These calculated values have been blurred a little, so none is exact

approximate HSE06 predicts that W at a Zr site in monoclinic ZrO2 has a ε(+1/0) above the valence band maximum of 3.28 eV. approximate HSE06 predicts that a nearest-neighbor pair of a missing O atom and Mg substituting for Hf in HfO2 (Pca21) has a position of the -2/-4 level above the VBM of 6.37 eV. approximate HSE06 gives vanadium (V, which isn't a vacancy) on Si's site next to interstitial H in 4H-SiC (P63mc) a binding energy (positive if they attract) (vanadium_Si(-1) + H_i(+1) → vanadium_Si–H_i(0)) of 1.52 eV. approximate HSE06 predicts that Cl on O's site next to Hf on Al's site in α-Al2O3 (remark: Cl_O–Hf_Al(0) has rearranged away from the named sites; the host may rearrange around Cl_O–Hf_Al(0); the host may rearrange around Cl_O–Hf_Al(-2)) has a 0/-2 ionization level above the VBM of 7.66 eV. approximate HSE06 gives migration of interstitial iron in GaAs (F-43m) (zinc-blende, charge +1, unpaired electrons: 3) (remark: The search reached its limit of time before it had tried every likely hop, so a lower path is likelier than usual) a migration energy (in all three dimensions) of 0.49 eV. approximate HSE06 gives the Al_Ga-Fe_Ga complex in wurtzite GaN a binding energy (positive if they attract) (Fermi level at the conduction band's bottom) of -0.32 eV. approximate HSE06 gives the As_Si-V_Si pair in SiGe, ordered as zinc blende (the real alloy is random) (remark: As_Si–v_Si(-2) can rearrange into a lower defect; As_Si–v_Si(-3) can rearrange into a lower defect) a distance of the -2/-3 level below the conduction band of -0.23 eV. approximate HSE06 predicts that a vacancy on the Si sublattice and one P atom in place of a host Si atom side by side in quartz (SiO2) (P3221) (remark: P_Si–v_Si(+1) may not be converged) has a ε(+1/0) − E_V of 2.32 eV.